The numbers that follow are not calculations or measurements: all are machine-learned estimates of what the specified method would give. Some random noise has been added.

For a system consisting of the nearest-neighbour configuration of the O monovacancy and one Ni atom in place of a host Be atom in wurtzite BeO, the ML-HSE06 association energy (energy released on pairing, with all species neutral) is 2.5 eV.
According to ML-HSE06, the capture energy (drop in energy on adding one neutral interstitial to the neutral cluster) for interstitial Cu trapped by the dopant-decorated vacancy Al2V in Ge (Fd-3m) equals about 2.66 eV.
The entry for the 1NN complex of a single Br atom replacing O with As substituting for O in bixbyite Sc2O3 (remark: all defects neutral) records the ML-HSE06 pairwise binding energy as about 3.1 eV.
Estimated segregation energy (dopant energy at the best interface site minus that inside the semiconductor) for interstitial Pd at the interface that Si(001) forms with RhBi (remark: an idealized interface) (ML-r2SCAN): -1.8 eV.
Estimated pairwise binding energy for one Mn atom in place of a host Ge atom adjacent to a single Zr interstitial in SiGe, ordered as zinc blende (the real alloy is random) (remark: all defects neutral) (ML-HSE06): about 2.5 eV.
Question: For the Mn interstitial with the Cl-on-O substitution as its nearest neighbour in orthorhombic Si2N2O, what is the defect binding energy (pair and separate parts all uncharged, positive means bound) in ML-HSE06? Answer: about 0.60 eV.
Here the pair binding energy (neutral charge states, negative if unbound) for La substituting for In and the Ta-on-In substitution on neighbouring sites in InP (F-43m) is given by ML-HSE06 as about 0.7 eV.
In ML-r2SCAN+rVV10, the work of adhesion (energy per area to part the interface into relaxed surfaces, leaving the impurity where the energy is lower) associated with In(101) on polar orthorhombic hafnia-type HfO2(100) with 7.9 atoms/nm² of O trapped beneath the film (remark: this method failed a lab check: a work of adhesion's change between two substrates) is 1.71 J/m².
Modelling Ge at a site normally held by Si at the junction of Al and Si(111) (remark: an idealized interface) with ML-r2SCAN, one finds that the segregation energy (final minus initial energy as the dopant leaves the semiconductor interior for the best interface site) is 0.0 eV.
Property: segregation energy (dopant energy at the best interface site minus that inside the semiconductor); system: the B-on-Si substitution at the boundary between Si(001) and a film of YGa6 (remark: an idealized interface); ML-r2SCAN value: -1.0 eV.
The ML-HSE06 prediction for the capture energy (drop in energy on adding one neutral interstitial to the neutral cluster) of a vacancy with one Sn on neighbouring lattice sites in Ge (Fd-3m) after capturing an extra N atom between lattice sites is 2.9 eV.
In ML-r2SCAN, the film-substrate work of separation (including relaxation, with the impurity remaining on the surface where it is more stable) associated with Ag(111) on B-ended TiB2(0001) (aluminium diboride structure) with H at 0.86 monolayer coverage trapped beneath the film (remark: not checked against measurements) is about 0.66 J/m².
The predicted binding energy (energy released when two neutral defects form a neutral pair) for a pair of adjacent defects in germanium comprising an extra Na atom between lattice sites and the Al_i defect, using ML-HSE06, is 0.8 eV.
Result for Sb at a site normally held by Te and a single P atom replacing Cd side by side in CdTe (remark: all defects neutral), ML-HSE06 level, defect-pair binding energy: 2.00 eV.
